compound, symmetry, functional, estimated energy band gap [eV]
CdBaSiO4, "Ama2, No. 40", ML-r²SCAN, 3.35
Bi2Ge3Te6, R3m, ML-r2SCAN+rVV10, 0.05
MnLi3Cl4, "Pmn2_1, No. 31", ML-r2SCAN+rVV10, 2.84
Hf18Te2SeS42, "P2_1/c, No. 14", ML-r²SCAN, 0.69
Ru2CaBa3O9, "P-3m1, No. 164", ML-r²SCAN, 1.13
YLaO3, "P-1, No. 2", ML-r²SCAN, 4.34
Sr2NiSn6, Cmmm, ML-r²SCAN, 0.00
TiSbTe3P2Se5, "P-1, No. 2", ML-r²SCAN, 0.68
Pd6NiMo2, "Fmmm, No. 69", ML-r²SCAN, 0.00
N16H11Br3O5, "P-1, No. 2", ML-r2SCAN+rVV10, 2.81
Pd14MnSc, "P4/mmm, No. 123", ML-r²SCAN, 0.00
SnPt2TaSb2, "P-42m, No. 111", ML-r2SCAN+rVV10, 0.00
Hf2Gd2O7, "C2/m, No. 12", ML-r²SCAN, 4.66
Hf15Sc6C19, "P-3, No. 147", ML-r²SCAN, 0.00
Zn2AlMgBa2, "Ibam, No. 72", ML-r²SCAN, 0.00
Y12In12Ge8PtRh3, P-62m, ML-r²SCAN, 0.00